Estimated by a model fitted to DFT

Q: What does ML-HSE06 give for a nearest-neighbor pair of a P atom occupying an O site and a Nb atom occupying a Be site in wurtzite BeO?
A: The binding energy of the pair in charge state +2 is 3.21 eV.

Q: What does ML-estimated HSE06 give for Ga at a site normally held by Sn in the first coordination shell of Ag at a site normally held by Sn in rutile SnO2 (remark: shallow levels aren't counted)?
A: The E_C − ε(-2/-3) is 0.83 eV.

Task: estimate the estimated HSE06 result for sodium replacing a germanium atom next to a zinc atom occupying a silicon site in zinc-blende SiGe (space group F-43m) (an ordered alloy).
Answer: Fermi-level-dependent binding energy at the valence band's top 1.34 eV

Task: estimate the surrogate HSE06 result for an extra Li atom between lattice sites in the first coordination shell of one Cr atom in an interstitial position in diamond cubic Si (space group Fd-3m) (remark: shallow levels aren't counted).
Answer: transition level above valence band (+2/+1) 0.63 eV

Q: What does surrogate HSE06 give for the Be_Zn-Nb_Zn pair in crystalline InGaZnO4, with Ga and Zn ordered in rows (remark: shallow levels aren't counted)?
A: The +3/+2 charge-state transition energy above the VBM is 2.19 eV.

Task: estimate the estimated HSE06 result for a nearest-neighbor pair of gallium substituting for phosphorus and beryllium replacing an indium atom in zinc-blende InP.
Answer: binding energy (positive if they attract) (Fermi level at mid-gap) 0.76 eV

Task: estimate the ML-predicted HSE06 result for interstitial C next to interstitial O in monoclinic Ga2O3.
Answer: fixed-charge binding energy (q = 0) 2.39 eV

Q: What does estimated r2SCAN give for Mn_int [+3] in SiC (4H)?
A: The migration enthalpy is 2.74 eV.